Sr2ZnAs2 (Cmc21) by ML-r²SCAN -> average electron effective mass 0.168 m0
interface between CuTe and O-terminated diamond (111) by ML-r²SCAN -> interfacial energy -1.58 J/m^2
amorphous Ta47Te29Ti20Nb4 oxide by ML-r²SCAN (remark: a learned potential made the glass) -> dielectric constant κ (static) 21.5
orthorhombic Sr$_4$Ga$_7$Si$_7$Rh$_2$ (Pmmm) by ML-r²SCAN -> predicted energy band gap 0.00 eV